Estimates, from a fitted model

Columns: ML-estimated heat of formation [eV/atom]; ML-estimated thermal expansion coefficient α [10⁻⁶/K]; ML-estimated Young modulus [GPa]
Na0.99Li0.01CNO = -1.04, 28.6, 25.1
Al13Ru4 = -0.52, 11.1, 196
NiTa = -0.26, 8.7, 213
Ca2F13Pr3 = -4.33, 16.3, 99
Pt0.995Ir0.005As2 = -0.61, 7.6, 236
ErNb9Ni3 = -0.12, 9.0, 150
CdMoF6 = -2.57, 20.6, 35.5
CsZnN = -0.17, 19.7, 54
O7Rb2W2 = -2.31, 18.7, 79
cubic Ca3F8Sn (space group Fm-3m) = -3.72, 19.9, 88
Mn2N = -0.38, 18.0, 220
Ge3Y = -0.53, 15.2, 110
I3Pt5 = -0.06, 15.4, 49.5
La2O2P2 = -2.59, 11.2, 110
SrMg(GeO3)2 (space group R-3m) = -2.58, 8.9, 146
Cl8Ho4N2O10S = -2.03, 21.0, 34.8